A fitted model's guesses for real and hypothetical materials (not simulated directly)

Crystal, Theory, Remark, ΔE_form [eV per atom]
amorphous Sb31Ge14Te55, ML-r2SCAN+rVV10, a learned potential made the glass, 0.0
amorphous In59As20Ge12Zn9 oxide, ML-r2SCAN+rVV10, a learned potential made the glass, -1.8
amorphous In85Si9Co6 oxide, ML-r2SCAN+rVV10, a learned potential made the glass, -1.9
Mo76N8Ti16 glass, ML-r2SCAN, a learned potential made the glass, 0.1
As42Ge36Se22 glass, ML-r2SCAN+rVV10, a learned potential made the glass, 0.0
amorphous Ti56Fe30Al14 oxide, ML-r2SCAN+rVV10, a learned potential made the glass, -3.0
Fe14Si86 glass (ρ = 2.416 g/cm³), ML-r2SCAN+rVV10, a learned potential made the glass, 0.2
Ge68Te32 glass, ML-r2SCAN+rVV10, a learned potential made the glass, 0.1
Hf0.84Ta0.16O2.08 glass, ML-r2SCAN+rVV10, a learned potential made the glass, -3.6
In0.59Ge0.41O1.705 glass, ML-r2SCAN+rVV10, a learned potential made the glass, -1.8
Ge52Sb22Te26 glass, ML-r2SCAN+rVV10, a learned potential made the glass, 0.1
amorphous Nb52Ta48 oxide, ML-r2SCAN+rVV10, a learned potential made the glass, -2.9